Machine-learning estimates, not calculations

When BaZnO2(01-12)/CdSiAs2(101) is calculated with estimated r2SCAN+rVV10, the W_sep is 0.71 J m-2.
When Ti2O(0001)/TlCl(110) is calculated with estimated r2SCAN+rVV10 (remark: this method failed a lab check: work of separation), the W_sep is 1.68 J m-2.
When CaHI(001)/Cu2HgGeS4(001) is calculated with estimated r2SCAN+rVV10, the W_sep is 0.31 J m-2.
We ran estimated r2SCAN+rVV10 on Co(0001)/OsO2(101) (remark: this method has passed no lab check, and failed one on pairs that react) and found that its W_sep is 2.96 J m-2.
We ran estimated r2SCAN+rVV10 on Ti3AlC(100)/SrHg(100) and found that its W_sep is 1.89 J m-2.
We ran estimated r2SCAN+rVV10 on Fm-3m Ba2MgWO6(111) on P63/mmc Al5C3N(0001) and found that its W_sep is 1.2 J m-2.
When ScGe(001)/Ta6S(10-1) is calculated with estimated r2SCAN+rVV10, the W_sep is 2.71 J m-2.
When Pd(111)/BaO(110) is calculated with estimated r2SCAN+rVV10 (remark: this method failed a lab check: a work of adhesion's change between two substrates), the W_sep is 1.4 J m-2.
We ran estimated r2SCAN+rVV10 on Mg(10-11)/AlB2(10-12) and found that its W_sep is 2.02 J m-2.
When Im-3m Fe(100) on I4/mcm Mo2B(211) is calculated with estimated r2SCAN+rVV10, the W_sep is 4.46 J m-2.
We ran estimated r2SCAN+rVV10 on UO3(110)/MgAl2O4(100) and found that its W_sep is 2.12 J m-2.
When YGa2(0001)/Cu3Au(100) is calculated with estimated r2SCAN+rVV10, the W_sep is 2.81 J m-2.
We ran estimated r2SCAN+rVV10 on Nb2C(011)/YbIn(110) and found that its W_sep is 2.37 J m-2.
When Nb5Te4(100)/Ca4Bi2O(001) is calculated with estimated r2SCAN+rVV10 (remark: this method failed a lab check: work of separation), the W_sep is 0.24 J m-2.
When RhTe(10-11)/In(001) is calculated with estimated r2SCAN+rVV10, the W_sep is 2.01 J m-2.
When Pnma HfSi(210) on Pnma Sr3GeO(010) is calculated with estimated r2SCAN+rVV10 (remark: this method failed a lab check: work of separation), the W_sep is 1.37 J m-2.